Machine-learning estimates for materials that may not exist (not simulated directly).

Task: estimate the ML-r2SCAN+rVV10 result for a-Co–Pt–N–H (46 at.% Co, 24 at.% Pt, 4 at.% N and 26 at.% H, mass density 1.810 g cm⁻³) (remark: a learned potential made the glass).
Answer: formation energy 0.1 eV/atom

Task: estimate the ML-r2SCAN+rVV10 result for amorphous Sb46As28Se26 (remark: a learned potential made the glass).
Answer: formation energy 0.0 eV/atom

Task: estimate the ML-r2SCAN+rVV10 result for amorphous zirconium lanthanum oxide (La/(Zr+La) = 0.22) (remark: a learned potential made the glass).
Answer: formation energy -3.7 eV/atom

Q: What does ML-r2SCAN+rVV10 give for amorphous Ge23Sb14S42Te21 (remark: a learned potential made the glass)?
A: The formation energy is -0.2 eV/atom.

Q: What does ML-r2SCAN+rVV10 give for amorphous tin tungsten silicon oxide (W/(Sn+W+Si) = 0.22, Si/(Sn+W+Si) = 0.08) (remark: a learned potential made the glass)?
A: The formation energy is -1.9 eV/atom.

Q: What does ML-r²SCAN give for Ni–Ti–Zr–B amorphous alloy (76 at.% Ni, 9 at.% Ti, 3 at.% Zr and 12 at.% B) (remark: a learned potential made the glass)?
A: The formation energy is -0.2 eV/atom.

Task: estimate the ML-r2SCAN+rVV10 result for amorphous lanthanum barium oxide (Ba/(La+Ba) = 0.37) (remark: a learned potential made the glass).
Answer: formation energy -3.3 eV/atom

Task: estimate the ML-r2SCAN+rVV10 result for a-Ge–Se–S (3 at.% Ge, 22 at.% Se and 75 at.% S) (remark: a learned potential made the glass).
Answer: formation energy 0.1 eV/atom

Q: What does ML-r2SCAN+rVV10 give for amorphous yttrium zirconium titanium oxide (Zr/(Y+Zr+Ti) = 0.17, Ti/(Y+Zr+Ti) = 0.14) (remark: a learned potential made the glass)?
A: The formation energy is -3.8 eV/atom.

Task: estimate the ML-r2SCAN+rVV10 result for a-Bi–As–Te (52 at.% Bi, 15 at.% As and 33 at.% Te) (remark: a learned potential made the glass).
Answer: formation energy 0.0 eV/atom

Task: estimate the ML-r2SCAN+rVV10 result for amorphous Zr70Ti22La8 oxide (remark: a learned potential made the glass).
Answer: formation energy -3.6 eV/atom

Q: What does ML-r2SCAN+rVV10 give for amorphous Si47Ti30B23 oxide (remark: a learned potential made the glass)?
A: The formation energy is -2.9 eV/atom.

Task: estimate the ML-r²SCAN result for Cu–Ta–Hf amorphous alloy (46 at.% Cu, 34 at.% Ta and 20 at.% Hf) (remark: a learned potential made the glass).
Answer: formation energy 0.1 eV/atom

Task: estimate the ML-r2SCAN+rVV10 result for a-AlSiBaLaON (15.7 at.% Al, 13.3 at.% Si, 7.5 at.% Ba, 5 at.% La, 45.7 at.% O and 12.9 at.% N) (remark: a learned potential made the glass).
Answer: formation energy -2.8 eV/atom

Task: estimate the ML-r2SCAN+rVV10 result for a-AlSiBON (18.1 at.% Al, 11.9 at.% Si, 11.1 at.% B, 41.2 at.% O and 17.7 at.% N) (remark: a learned potential made the glass).
Answer: formation energy -2.3 eV/atom

Task: estimate the ML-r2SCAN+rVV10 result for amorphous Zn89Ti11 oxide (remark: a learned potential made the glass).
Answer: formation energy -1.8 eV/atom